# Machine-learning estimates

ML-HSE06 with spin–orbit coupling run on In0.1875Ga0.8125As/Al0.25Ga0.75As0.625Sb0.375 interface on a (001) GaAs substrate (remark: this method failed a lab check) finished: valence band lineup (In0.1875Ga0.8125As measured from Al0.25Ga0.75As0.625Sb0.375) = -0.36 eV
ML-HSE06 with spin–orbit coupling run on CdS0.6875Se0.3125/Al0.3125Ga0.6875As0.625Sb0.375 interface on a (001) InP substrate (remark: this method failed a lab check) finished: valence band lineup (CdS0.6875Se0.3125 measured from Al0.3125Ga0.6875As0.625Sb0.375) = -1.39 eV
ML-HSE06 with spin–orbit coupling run on Zn0.0625Mg0.9375S0.625Se0.125Te0.25/Al0.5625Ga0.4375As0.125Sb0.875 interface on a (110) InAs substrate (remark: this method failed a lab check) finished: valence band lineup (Zn0.0625Mg0.9375S0.625Se0.125Te0.25 measured from Al0.5625Ga0.4375As0.125Sb0.875) = -1.66 eV
ML-HSE06 with spin–orbit coupling run on Hg0.5Zn0.375Mg0.125Se/Al0.375Ga0.625As interface on a (001) GaAs substrate (remark: this method failed a lab check) finished: valence band lineup (Hg0.5Zn0.375Mg0.125Se measured from Al0.375Ga0.625As) = -0.24 eV
ML-HSE06 with spin–orbit coupling run on Ge/GaAs0.75P0.25 on Ge(110) (remark: this method failed a lab check) finished: valence band lineup (Ge measured from GaAs0.75P0.25) = 0.66 eV
ML-HSE06 with spin–orbit coupling run on Hg0.3125Zn0.6875Se/Hg0.5Zn0.25Cd0.25S0.1875Se0.8125 on InP(001) (remark: this method failed a lab check) finished: valence band lineup (Hg0.3125Zn0.6875Se measured from Hg0.5Zn0.25Cd0.25S0.1875Se0.8125) = -0.02 eV
ML-HSE06 with spin–orbit coupling run on AlP0.6875Sb0.3125/Si0.46875Ge0.53125 on Si0.96875Ge0.03125(001) (remark: this method failed a lab check) finished: valence band lineup (AlP0.6875Sb0.3125 measured from Si0.46875Ge0.53125) = -0.26 eV
ML-HSE06 with spin–orbit coupling run on GaAs/Sn on GaAs(001) (remark: this method failed a lab check) finished: valence band lineup (GaAs measured from Sn) = -0.68 eV